Approximate values: calculated results with some random noise added.

If you need the highest saddle-point energy for solute jumps for V_N-mediated F_N diffusion in rock salt zirconium mononitride (#225), approximate r2SCAN gives 1.06 eV.
Question: For the V_O–In_Sn pair in cassiterite (stannic oxide) (remark: at or just beyond a band edge in HSE06), what is the transition level ε(+/-) measured from the VBM in approximate PBE0? Answer: about 3.62 eV.
Note that the approximate r2SCAN association energy (Ca_Hf⁰ + Y_Hf⁻ → (Ca_Hf-Y_Hf)⁻, > 0 is attractive) for the Y_Hf–Ca_Hf pair in monoclinic hafnia (remark: the host may rearrange around Ca_Hf–Y_Hf(-1); the host may rearrange around Ca_Hf(0)) is 0.37 eV.
Approximate r2SCAN segregation energy from bulk GaAs for substitutional Sb on the As site at the Al0.25Ga0.75As/GaAs(001) interface (0.78×10¹⁴ per cm²): 0.0 eV.
Within approximate r2SCAN, the segregation energy from bulk GaP for interstitial O at the GaP/Si(001) interface (0.84×10¹⁴ per cm²) comes to about -1.61 eV.
The association energy (Fermi level in the middle of the gap, > 0 is attractive) for P on N's site next to interstitial F in wurtzite GaN (P63mc) (remark: F_i can rearrange into a lower defect), according to approximate HSE06, is about -0.41 eV.
[approximate r2SCAN] The unrelaxed work of adhesion for a Cd3Y gate on amorphous Al2O3 (remark: a learned potential made the glass) is about 1.8 J/m².
With the approximate HSE06 with spin–orbit coupling functional, the VBO (CdS0.6875Te0.3125 − Hg0.625Cd0.375S0.25Se0.75) for CdS0.6875Te0.3125/Hg0.625Cd0.375S0.25Se0.75 on GaSb(001) works out to 0.31 eV.
Applied to V_Zn-mediated In_Zn diffusion in zinc blende ZnSe (#216, q = -1), approximate HSE06 gives the highest saddle-point energy for solute jumps as 1.1 eV.
What does approximate r2SCAN give for the upper bound on the 3D migration barrier of diffusion of interstitial In in ordered ferroelectric Hf0.5Zr0.5O2 (#7, q = +1)? 1.82 eV.
At the approximate r2SCAN level, the transition level ε(-/2-) measured from the VBM for C on Ga's site next to a vacancy of Ga in wurtzite GaN (P63mc) is about 1.64 eV.
For a film of cubic MgAl2O4(110) on tetragonal Ga2AsP(100) [zincblende (110)], approximate r2SCAN+rVV10 gives the W_sep as about 1.2 J/m².
If approximate HSE06 is used for the Al_Sn–Al_Sn pair in rutile stannic oxide, the resulting association energy (Fermi level at the valence band maximum, > 0 is attractive) is about 0.17 eV.
Approximate HSE06 transition level ε(2-/3-) measured down from the CBM for Ta on Hf's site next to interstitial H in HfO2 (Pca21): about 1.09 eV.
This section concerns ZnO/CdxZn1−xO (x = 0.125) on a (0001) Cd0.125Zn0.875O substrate, whose CBO (Cd0.125Zn0.875O − ZnO) in approximate HSE06 with spin–orbit coupling is about -0.2 eV.
With exchange and correlation described by approximate HSE06, the transition level ε(0/2-) measured from the VBM for the F_O–Al_Hf pair in polar orthorhombic hafnia (#29) is about 5.8 eV.
The per-defect segregation energy for a Σ13(134) Rh grain boundary with Si at interstitial site 1, according to approximate r2SCAN, is about -1.5 eV.
